Estimated by a model fitted to DFT

o-HfO2 (Pca21), vacant Hf site beside N on the O site
functional: ML-predicted HSE06
remark: shallow levels aren't counted
transition level above valence band (0/-1): 2.5 eV

HfSiO4 (I41/amd), complex of an interstitial Mn atom and a vacancy left by a missing Si atom at nearest-neighbour separation
functional: ML-predicted HSE06
remark: shallow levels aren't counted
+3/+2 charge-state transition energy above the VBM: 1.46 eV

4H-silicon carbide, pair made of the vanadium interstitial and an aluminum dopant on a silicon site
functional: surrogate HSE06
remark: shallow levels aren't counted
transition level above valence band (0/-1): 2.84 eV

θ-Al2O3 (C2/m), interstitial nitrogen beside an Ag_Al substitution
functional: ML-estimated HSE06
remark: shallow levels aren't counted
energy of the -1/-2 transition above the valence band top: 3.71 eV

silicon, Pt occupying one Si site and an extra Cr atom between lattice sites side by side
functional: estimated HSE06
remark: shallow levels aren't counted
energy of the +1/0 transition above the valence band top: 0.36 eV

alpha-quartz SiO2 (P3221), nearest-neighbor pair of a Li atom occupying a Si site and an Al_Si substitution
functional: estimated HSE06
remark: shallow levels aren't counted
ε(0/-1) − E_V: 2.34 eV

beta-Ga2O3 (C2/m), interstitial Mn next to interstitial O
functional: estimated HSE06
remark: shallow levels aren't counted
0/-1 charge-state transition energy above the VBM: 3.44 eV

InGaZnO4 (P2/m), Be on Zn's site next to W on In's site, an ordered alloy
functional: ML-predicted HSE06
remark: shallow levels aren't counted
ε(+3/+2) − E_V: 2.09 eV

Hf0.5Zr0.5O2 in hafnia's polar orthorhombic form, with Hf and Zr in alternate (001) planes, nearest-neighbor pair of a V_Zr vacancy and Y in place of one Zr atom
functional: ML-estimated HSE06
remark: shallow levels aren't counted
energy of the -3/-5 transition above the valence band top: 2.18 eV

cubic BN, single Mg atom replacing B directly beside the B monovacancy
functional: estimated HSE06
remark: shallow levels aren't counted
transition level above valence band (0/-1): 1.69 eV

wurtzite AlN, Ca_Al-Mn_i complex
functional: ML-HSE06
remark: shallow levels aren't counted
(+1/0) level measured from the valence band maximum: 2.68 eV

diamond-cubic Ge (Fd-3m), Ag_Ge-Cl_Ge pair
functional: estimated HSE06
remark: shallow levels aren't counted
transition level above valence band (+1/0): 0.43 eV

wurtzite ZnO, C in place of one O atom next to a Cr interstitial
functional: surrogate HSE06
remark: shallow levels aren't counted
+1/0 thermodynamic level (from VBM): 2.03 eV

tungstenite (WS2) (P63/mmc), tungsten vacancy next to a F_i interstitial
functional: ML-predicted HSE06
remark: shallow levels aren't counted
ε(-1/-2) above the valence band maximum: 0.83 eV

rhombohedral LaAlO3, nearest-neighbour configuration of Cl substituting for O and the Si_La substitutional defect
functional: surrogate HSE06
remark: shallow levels aren't counted
transition level above valence band (+4/+2): 0.07 eV

diamond, Sc on C's site next to interstitial Cl
functional: surrogate HSE06
remark: shallow levels aren't counted
transition level above valence band (+1/0): 1.27 eV

zinc-blende GaP, Na substituting for Ga next to a single N atom replacing P
functional: ML-HSE06
remark: shallow levels aren't counted
ε(0/-1) − E_V: 0.23 eV

orthorhombic Si2N2O, Sr on the Si sublattice in the first coordination shell of N on the O sublattice
functional: ML-predicted HSE06
remark: shallow levels aren't counted
location of ε(-1/-2) above the valence band edge: 3.39 eV

rutile GeO2, P on the O sublattice immediately neighbouring the Ni interstitial
functional: ML-HSE06
remark: shallow levels aren't counted
E(+5/+3) − E_VBM: 0.65 eV

monoclinic ZrO2 (P21/c), one Ba atom in place of a host Zr atom next to C at a site normally held by O
functional: ML-predicted HSE06
remark: shallow levels aren't counted
ε(+2/-1) above the valence band maximum: 3.34 eV

alpha-SnO, 1NN complex of the C-on-Sn substitution with N occupying one O site
functional: ML-HSE06
remark: shallow levels aren't counted
transition level above valence band (+1/-1): 0.55 eV

SiGe, ordered as zinc blende (the real alloy is random), complex of a Sc atom occupying a Si site and Zn replacing a Ge atom
functional: ML-estimated HSE06
remark: shallow levels aren't counted
-2/-3 level relative to the VBM: 0.67 eV

zinc-blende GaAs, Cl replacing an As atom next to Cl in place of one As atom
functional: estimated HSE06
remark: shallow levels aren't counted
position of the +4/+2 level above the VBM: 0.18 eV

hexagonal La2O3, complex of Cl on the O site and Zr on the La site
functional: ML-estimated HSE06
remark: shallow levels aren't counted
thermodynamic 0/-1 level above the valence band: 5.01 eV

bixbyite In2O3, single Cr interstitial in the first coordination shell of an extra Cr atom between lattice sites
functional: estimated HSE06
remark: shallow levels aren't counted
+3/+2 level, VBM-referenced: 1.37 eV

cubic CaF2, Al on Ca's site next to Na on Ca's site
functional: ML-predicted HSE06
remark: shallow levels aren't counted
+1/0 thermodynamic level (from VBM): 0.99 eV